# Learned estimates of DFT results for known or invented materials (not simulated directly)

Within ML-r2SCAN with HSE06 band edges, a nitrogen substitutional on sulfur in ZnMg2SeS2 (Cmc2_1, #36) (remark: further charges may be stable) is found to have an ε(0/-) − E_v of 0.93 eV. Within ML-r2SCAN, a-Hf0.49Y0.42Si0.09O1.258N0.355 (remark: a learned potential made the glass) is found to have a DC dielectric constant of 19.5. a-In14Te15Se52S19 (at.%) was studied in ML-r2SCAN+rVV10 (remark: a learned potential made the glass), where its density ρ equals 4.65 g/cm³. The (101) facet of Au3Hg4Cd8Tl3S18 (I4/m, #87) was studied in ML-r2SCAN+D4, where its IP equals 5.34 eV. N on O's site in SrGa2Ge2O8 (P21/c) was studied in ML-DD-RSH-CAM (remark: further charges may be stable), where its ε(+/0) − E_v equals 3.23 eV. Sc(10-10)/1L-GaTe was studied in ML-r2SCAN+rVV10 with HSE06 band edges (remark: this method failed a lab check), where its electron Schottky barrier equals 1.24 eV. Within an ML model of an optimally tuned hybrid with spin-orbit coupling, Zn4Te3Se (P-4m2, #115) is found to have an estimated energy band gap of 2.24 eV. Within ML-r2SCAN, AgGe2Pd3Se6 (C2/m, #12) is found to have a bulk modulus of 78 GPa. A dilute Ag solute in Pt (Fm-3m) was studied in ML-r2SCAN, where its heat of solution ΔH_sol from the pure element equals 0.06 eV. Within ML-r2SCAN, Mo58Ni21La14Zr7 amorphous alloy (at.%) (remark: a learned potential made the glass; the modulus is about 15% above a fully relaxed glass's) is found to have a Young's modulus E of 89 GPa. F-43m TiCoSb(100) on R-3m Bi2Te3(0001) was studied in ML-r2SCAN+rVV10 with HSE06 band edges, where its VBO (TiCoSb relative to Bi2Te3) equals 0.14 eV. The (411) facet of Pt8As (I4/mmm, #139) was studied in ML-r2SCAN+rVV10, where its E_vac − E_F equals 5.43 eV.